monoclinic Na$_3$Sr$_2$VS$_6$ (C2/m) was studied in ML-HSE, where its estimated E$_{gap}$ equals 1.12 eV.
Within ML-HSE, triclinic C$_{10}$H$_{13}$NO$_2$S (P-1) is found to have an estimated E$_{gap}$ of 4.48 eV.
Within ML-DD-RSH-CAM with spin-orbit coupling, trigonal Na$_6$SeS$_5$ (P31m) is found to have an estimated E$_{gap}$ of 3.16 eV.
Ba8La23RhO32 (Pmmm) was studied in ML-PBE0, where its estimated E$_{gap}$ equals 0.14 eV.
Within ML-HSE, tetragonal ordered Mg$_{0.25}$Hg$_{0.25}$Zn$_{0.5}$Se (I-4) is found to have an estimated E$_{gap}$ of 1.91 eV.
Within ML-HSE06+D3, Hg2(SH)SBr (P21/m) is found to have an estimated E$_{gap}$ of 2.38 eV.
Within ML-HSE, Mg2ZnAu2 (P3m1) is found to have an estimated E$_{gap}$ of 0.00 eV.
Nb4Sn3GeSb5As15 (P4/mmm) was studied in ML-HSE, where its estimated E$_{gap}$ equals 0.00 eV.
Co2ZnGeS4 (I-4, tetragonal) was studied in ML-HSE, where its estimated E$_{gap}$ equals 1.94 eV.
Within ML-HSE, monoclinic Al$_8$Si$_3$CS$_2$O$_2$ (C2/m) is found to have an estimated E$_{gap}$ of 0.19 eV.
Within ML-HSE, tetragonal Sc$_4$HfRu (P4/mmm) is found to have an estimated E$_{gap}$ of 0.00 eV.
triclinic Ag$_2$HgGeTeS$_3$ (P1) was studied in ML-HSEsol, where its estimated E$_{gap}$ equals 1.28 eV.
Sr4CeV8Si3O32 (P-3) was studied in ML-HSE, where its estimated E$_{gap}$ equals 3.48 eV.
tetragonal ZrGe$_2$Si (I-42d) was studied in ML-HSE, where its estimated E$_{gap}$ equals 0.00 eV.
Within ML-HSE, hexagonal LaAgF$_4$ (P-6) is found to have an estimated E$_{gap}$ of 4.90 eV.
Within ML-HSE, Ba3Sr2CaTe6 (C2/m) is found to have an estimated E$_{gap}$ of 2.26 eV.